Machine-learning estimates, not calculations

* bcc cesium(110) grown on hexagonal copper(II) sulfide (0001): estimated r²SCAN+rVV10 work of separation 1.2 J/m²
* cubic MgAg(110) grown on β-ZrMo2O8(11-1): estimated r²SCAN+rVV10 (remark: this method failed a lab check: work of separation) work of separation 1.4 J/m²
* hexagonal hafnium diboride (0001) grown on hexagonal Y5Ge3(0001): estimated r²SCAN+rVV10 work of separation 3.4 J/m²
* cubic sodium chloride (100) grown on rhombohedral Ba2PCl(01-12): estimated r²SCAN+rVV10 work of separation 0.3 J/m²
* tetragonal dizirconium silicide (101) grown on trigonal zirconium disulfide (0001): estimated r²SCAN+rVV10 (remark: this method failed a lab check: work of separation) work of separation 1.6 J/m²
* cubic ScPd3(100) grown on cubic lanthanum monoselenide (100): estimated r²SCAN+rVV10 work of separation 2.4 J/m²
* P63/mmc Zr2InN(10-10) on P42/nmc ZrO2(101): estimated r²SCAN+rVV10 (remark: this method failed a lab check: work of separation) work of separation 1 J/m²
* hexagonal rhenium(10-11) grown on orthorhombic SrCaSi(001): estimated r²SCAN+rVV10 (remark: this method failed a lab check: work of separation) work of separation 2.5 J/m²
* CsCl-type NdHg(111) grown on cubic TiIr3(111): estimated r²SCAN+rVV10 work of separation 3.3 J/m²
* Fd-3m C(110) on P-1 Nb2Se9(001): estimated r²SCAN+rVV10 work of separation 1 J/m²
* R-3m PdCoO2(0001) on Pnma CaTiO3(001): estimated r²SCAN+rVV10 (remark: this method failed a lab check: work of separation) work of separation 1.9 J/m²
* C2/m TaSb2(10-1) on P-3m1 Ta2C(01-11): estimated r²SCAN+rVV10 work of separation 1.9 J/m²
* I4/mcm Ni2B(101) on Pnma ZrPtGe(100): estimated r²SCAN+rVV10 work of separation 4.4 J/m²
* P6/mmm YCu5(11-21) on Cmcm BaPd(010): estimated r²SCAN+rVV10 work of separation 1.7 J/m²
* fcc lead(100) grown on rhombohedral sodium yttrium sulfide (10-14): estimated r²SCAN+rVV10 (remark: this method failed a lab check: work of separation) work of separation 0.5 J/m²
* hexagonal cadmium selenide (11-20) grown on trigonal thulium oxysulfide (01-11): estimated r²SCAN+rVV10 work of separation 0.4 J/m²